These calculated values have been blurred a little, so none is exact.

The approximate r2SCAN+rVV10 with HSE06 band edges prediction for the ΔEv (LiBr relative to Rb₂CaH₄) of Rb₂CaH₄(001) [I4/mmm] with a lithium bromide (100) [Fm3̄m] overlayer is about -0.5 eV.
Based on approximate r2SCAN+rVV10 with HSE06 band edges, the ΔEv (InGaSb₂ relative to MoSe₂) for P-4m2 InGaSb2(100) [zincblende (110)] on P63/mmc MoSe2(0001) is estimated at about 0.85 eV.
Approximate r2SCAN+rVV10 with HSE06 band edges | thorium diselenide (100) [Pnma] with a boron nitride (110) [F4̄3m] overlayer | ΔEv (BN relative to ThSe₂) | -0.72 eV
As for Rb₂P₃(111) [Fmmm] with an yttrium oxyorthogermanate (110) [C2/c] overlayer, the ΔEv (Y₂GeO₅ relative to Rb₂P₃) with approximate r2SCAN+rVV10 with HSE06 band edges comes out at about -3.2 eV.
Entry for carbon(100) [Fd3̄m] with a Cs₂PaF₇(001) [C2/c] overlayer: approximate r2SCAN+rVV10 with HSE06 band edges ΔEv (Cs₂PaF₇ relative to C) = -3.2 eV.
Note that the approximate r2SCAN+rVV10 with HSE06 band edges ΔEv (HfO₂ relative to FeSi) for iron monosilicide (110) [P2₁3] with a hafnium oxide (100) [P4₂/nmc] overlayer is about -3.1 eV.
Using approximate r2SCAN+rVV10 with HSE06 band edges, we find that the ΔEv (Be₂C relative to Cu₃PSe₄) for Fm-3m Be2C(111) on Pmn21 Cu3PSe4(110) is about 0.74 eV.
The approximate r2SCAN+rVV10 with HSE06 band edges data give the ΔEv (CaCN₂ relative to B₆O) for boron suboxide (011̄2) [R3̄m] with a calcium cyanamide (011̄2) [R3̄m] overlayer as about -0.52 eV.
Question: For IGZO(112̄0) [R3m] with a magnesium fluoride (101) [P4₂/mnm] overlayer, what is the ΔEv (MgF₂ relative to InGaZnO₄) in approximate r2SCAN+rVV10 with HSE06 band edges? Answer: about -3.32 eV.
With approximate r2SCAN+rVV10 with HSE06 band edges, the ΔEv (YCuS₂ relative to BaMg₂As₂) for BaMg₂As₂(0001) [P3̄m1] with an YCuS₂(001) [Pnma] overlayer is -2.00 eV.
Within approximate r2SCAN+rVV10 with HSE06 band edges, the ΔEv (MgTi₂O₅ relative to InNbO₄) for indium niobate (010) [P2/c] with a magnesium dititanate (110) [Cmcm] overlayer comes to 0.7 eV.
Approximate r2SCAN+rVV10 with HSE06 band edges ΔEv (Bi₂Te₃ relative to BaAl₂O₄) for barium aluminate (0001) [P6₃22] with a bismuth telluride (0001) [R3̄m] overlayer: about 1.6 eV.
